Estimated by a model fitted to DFT

[ML-estimated HSE06] polar orthorhombic HfO2 (Pca2_1), pair made of a rhenium-for-hafnium substitution and a strontium-for-hafnium substitution (remark: shallow levels aren't counted): transition level (5-/6-) below Ec = 0.27 eV